Machine-learning estimates, not calculations

Calculations on the cubic SrMg(100)/cubic YRh<sub>2</sub>(100) interface with ML-estimated r2SCAN+rVV10 yield a work of separation per unit area of 2.7 J/m^2.
Calculations on Pm-3m NbRh3(110) on I41/a AgTcO4(001) with ML-estimated r2SCAN+rVV10 (remark: this method failed a lab check: work of separation) yield a work of separation per unit area of 2.6 J/m^2.
Calculations on the cubic Pd(111)/cubic GaSb(111)B interface with ML-estimated r2SCAN+rVV10 (remark: this method failed a lab check: work of separation) yield a work of separation per unit area of 3 J/m^2.
With ML-estimated r2SCAN+rVV10, we obtain for the rhombohedral NiCl<sub>2</sub>(0001)/tetragonal Ba<sub>2</sub>PbO<sub>4</sub>(110) interface a work of separation per unit area of 0.3 J/m^2.
With ML-estimated r2SCAN+rVV10, we obtain for the hexagonal RhTe(10-10)/orthorhombic CaZrO<sub>3</sub>(001) interface (remark: this method failed a lab check: work of separation) a work of separation per unit area of 0.6 J/m^2.
Calculations on Ca(111)/rock salt-type VC(001) with ML-estimated r2SCAN+rVV10 (remark: this method has passed no lab check, and failed one on pairs that react) yield an interface separation energy of 1.9 J/m^2.
Calculations on the rhombohedral YOF(01-12)/rhombohedral Sb<sub>2</sub>Te<sub>3</sub>(0001) interface with ML-estimated r2SCAN+rVV10 yield a work of separation per unit area of 0.3 J/m^2.
With ML-estimated r2SCAN+rVV10, we obtain for the orthorhombic Ga(001)/orthorhombic NiGe(101) interface a work of separation per unit area of 2.2 J/m^2.
With ML-estimated r2SCAN+rVV10, we obtain for Fm-3m Cu(100) on P-421c Pd4S(001) a work of separation per unit area of 3.7 J/m^2.
With ML-estimated r2SCAN+rVV10, we obtain for the tetragonal Co<sub>2</sub>B(110)/cubic Pt(111) interface a work of separation per unit area of 4.7 J/m^2.
Calculations on the cubic Cu<sub>3</sub>TaS<sub>4</sub>(110)/tetragonal BaTiO<sub>3</sub>(110) interface with ML-estimated r2SCAN+rVV10 yield a work of separation per unit area of 1 J/m^2.
Calculations on the cubic Pd<sub>16</sub>S<sub>7</sub>(110)/tetragonal BPO<sub>4</sub>(100) interface with ML-estimated r2SCAN+rVV10 (remark: this method failed a lab check: work of separation) yield a work of separation per unit area of 0.6 J/m^2.
Calculations on the W(111) [Im-3m]/hexagonal Ta<sub>4</sub>AlC<sub>3</sub>(0001) interface with ML-estimated r2SCAN+rVV10 yield a work of separation per unit area of 4.7 J/m^2.
Calculations on the orthorhombic SrCaSn(100)/orthorhombic Sr<sub>2</sub>Sn(100) interface with ML-estimated r2SCAN+rVV10 yield a work of separation per unit area of 1.4 J/m^2.
Calculations on the cubic LuPd(110)/tetragonal NbP(001) interface with ML-estimated r2SCAN+rVV10 yield a work of separation per unit area of 3.5 J/m^2.
With ML-estimated r2SCAN+rVV10, we obtain for the orthorhombic Cr<sub>3</sub>C(010)/orthorhombic Pb<sub>2</sub>OClF(001) interface (remark: this method failed a lab check: work of separation) a work of separation per unit area of 1.7 J/m^2.
With ML-estimated r2SCAN+rVV10, we obtain for the orthorhombic BaPd(010)/cubic SnTe(110) interface (remark: this method failed a lab check: work of separation) a work of separation per unit area of 1.2 J/m^2.
Calculations on the tetragonal Nb<sub>4</sub>N<sub>5</sub>(100)/tetragonal Hf<sub>2</sub>Si(001) interface with ML-estimated r2SCAN+rVV10 yield a work of separation per unit area of 4.1 J/m^2.
With ML-estimated r2SCAN+rVV10, we obtain for the rhombohedral TlSbTe<sub>2</sub>(0001)/hexagonal CdSe(0001)A interface a work of separation per unit area of 0.3 J/m^2.
With ML-estimated r2SCAN+rVV10, we obtain for the cubic YSe(100)/cubic LiH(100) interface (remark: this method failed a lab check: work of separation) a work of separation per unit area of 0.3 J/m^2.
Calculations on the orthorhombic Pt<sub>2</sub>Ge<sub>3</sub>(100)/hexagonal Nb<sub>2</sub>GaC(10-10) interface with ML-estimated r2SCAN+rVV10 yield a work of separation per unit area of 2.6 J/m^2.
With ML-estimated r2SCAN+rVV10, we obtain for the tetragonal CuAu(001)/orthorhombic TaNi<sub>3</sub>(001) interface a work of separation per unit area of 3.7 J/m^2.
Calculations on the tetragonal Hf<sub>2</sub>Si(211)/cubic Co<sub>2</sub>FeAl(111) interface with ML-estimated r2SCAN+rVV10 yield a work of separation per unit area of 4.5 J/m^2.
Calculations on Pm-3m LaZn(111) on Fm-3m Co2MnSi(111) with ML-estimated r2SCAN+rVV10 yield a work of separation per unit area of 3.4 J/m^2.